Estimated by a model fitted to DFT

According to ML-estimated r2SCAN+rVV10, BaZnO₂ (101̄0) (P3₁21) covered by Ba₃As₁₄ (011) (P2₁/c) has a work of separation of 0.63 J/m².
At the ML-estimated r2SCAN+rVV10 level, LuN (100) (Fm3̄m) covered by Ag₂GeS₃ (100) (Cmc2₁) shows a work of separation of 0.76 J/m².
According to ML-estimated r2SCAN+rVV10, P4/mmm MnIr(110) on Fm-3m Ag(110) has a work of separation of 2.9 J/m².
According to ML-estimated r2SCAN+rVV10, CaI₂ (0001) (P3̄m1) covered by Ni₃Sn₄ (201̄) (C2/m) (remark: this method failed a lab check: work of separation) has a work of separation of 0.3 J/m².
At the ML-estimated r2SCAN+rVV10 level, Zr₉S₂ (101) (I4₁/amd) covered by La₁₀Si₈O₃ (101̄0) (P6/mmm) shows a work of separation of 2.65 J/m².
At the ML-estimated r2SCAN+rVV10 level, Pm-3m Ni3Si(100) on I4/mmm ZrAl3(001) shows a work of separation of 5.05 J/m².
According to ML-estimated r2SCAN+rVV10, CaTiO₃ (010) (Pnma) covered by WSi₂ (110) (I4/mmm) (remark: this method failed a lab check: work of separation) has a work of separation of 1.49 J/m².
According to ML-estimated r2SCAN+rVV10, Fm-3m Co(111) on Pm-3m NdZn(100) has a work of separation of 3.2 J/m².
According to ML-estimated r2SCAN+rVV10, LaZn₅ (0001) (P6/mmm) covered by Cu₃Au (111) (Pm3̄m) has a work of separation of 3.09 J/m².
At the ML-estimated r2SCAN+rVV10 level, La₄Ti₃O₁₂ (011̄2) (R3̄) covered by IrGe (001) (Pnma) (remark: this method failed a lab check: work of separation) shows a work of separation of 1.19 J/m².
According to ML-estimated r2SCAN+rVV10, Ag₂O₃ (010) (Fdd2) covered by Ni (100) (Fm3̄m) (remark: this method failed a lab check: work of separation) has a work of separation of 5.41 J/m².
According to ML-estimated r2SCAN+rVV10, MnO₂ (100) (P4₂/mnm) covered by BaNbO₃ (100) (Pm3̄m) (remark: this method failed a lab check: work of separation) has a work of separation of 2.04 J/m².
According to ML-estimated r2SCAN+rVV10, Pd₇Se₂ (101̄) (P2₁/c) covered by Ru (101̄0) (P6₃/mmc) has a work of separation of 3.78 J/m².
At the ML-estimated r2SCAN+rVV10 level, the interface between Os (0001) and Al-terminated Ti₂AlN (0001) (remark: this method has passed no lab check, and failed one on pairs that react) shows a work of separation of 4.17 J/m².
According to ML-estimated r2SCAN+rVV10, YPt₂ (110) (Fd3̄m) covered by Ta₄AlC₃ (0001) (P6₃/mmc) has a work of separation of 4.27 J/m².
At the ML-estimated r2SCAN+rVV10 level, CaO₂H₂ (0001) (P3̄m1) covered by SrMg₂Sb₂ (0001) (P3̄m1) shows a work of separation of 0.58 J/m².
According to ML-estimated r2SCAN+rVV10, CuAl (112̄) (C2/m) covered by YIr₂ (110) (Fd3̄m) has a work of separation of 4.06 J/m².
At the ML-estimated r2SCAN+rVV10 level, LuS (100) (Fm3̄m) covered by CoSi (110) (P2₁3) shows a work of separation of 2 J/m².
According to ML-estimated r2SCAN+rVV10, Nd (0001) (P6₃/mmc) covered by TaS₂ (0001) (P6₃/mmc) has a work of separation of 2.55 J/m².
According to ML-estimated r2SCAN+rVV10, CaUO₄ (011̄2) (R3̄m) covered by MoC (101̄1) (P6̄m2) (remark: this method failed a lab check: work of separation) has a work of separation of 2.31 J/m².
According to ML-estimated r2SCAN+rVV10, R-3 ZnSnF6(01-12) on P3121 GaPO4(10-10) has a work of separation of 0.91 J/m².
At the ML-estimated r2SCAN+rVV10 level, Nb₂₁S₈ (110) (I4/m) covered by ThN (100) (Fm3̄m) shows a work of separation of 2.53 J/m².
At the ML-estimated r2SCAN+rVV10 level, the interface between CuAu (101) and Li₂O (111) (remark: this method failed a lab check: a work of adhesion's change between two substrates) shows a work of separation of 0.68 J/m².
At the ML-estimated r2SCAN+rVV10 level, B (011̄2) (R3̄m) covered by WB (001) (I4₁/amd) (remark: this method failed a lab check: work of separation) shows a work of separation of 3.27 J/m².
At the ML-estimated r2SCAN+rVV10 level, CoS₂ (100) (Pa3̄) covered by MgAg (100) (Pm3̄m) shows a work of separation of 2 J/m².
According to ML-estimated r2SCAN+rVV10, BaZnOS (110) (Cmcm) covered by Pt₆Si₅ (001) (P2₁/m) (remark: this method failed a lab check: work of separation) has a work of separation of 1.94 J/m².
According to ML-estimated r2SCAN+rVV10, HfB₂ (0001) (P6/mmm) covered by HgIn (101̄4) (R3̄m) has a work of separation of 2.98 J/m².
According to ML-estimated r2SCAN+rVV10, the interface between La (111) and Nb₂O₅ (111) (remark: this method failed a lab check: a work of adhesion's change between two substrates) has a work of separation of 2.57 J/m².
According to ML-estimated r2SCAN+rVV10, Cr₃C₂ (001) (Pnma) covered by FeSn (202̄1) (P6/mmm) has a work of separation of 3.27 J/m².
At the ML-estimated r2SCAN+rVV10 level, R-3m B13C2(0001) on Pm-3m NbRh3(110) shows a work of separation of 4.35 J/m².
At the ML-estimated r2SCAN+rVV10 level, K₂UO₄ (001) (I4/mmm) covered by MoP (101̄1) (P6̄m2) (remark: this method failed a lab check: work of separation) shows a work of separation of 0.98 J/m².
According to ML-estimated r2SCAN+rVV10, MgBr₂ (0001) (P3̄m1) covered by ZnS (0001)B (P6₃mc) has a work of separation of 0.19 J/m².